Machine-learning estimates, not calculations

- cubic ScS(100) covered by orthorhombic Ta$_{5}$B$_{6}$(010): ML-predicted r2SCAN+rVV10 work of separation 2.52 J/m²